Estimated by a model fitted to DFT

{"formula": "I4/mmm Pt2Si (112)/Fm-3m RbCl (110)", "xc": "ML-r²SCAN+rVV10", "remark": "this method failed a lab check: work of separation", "work of separation W_sep [J/m²]": 0.4}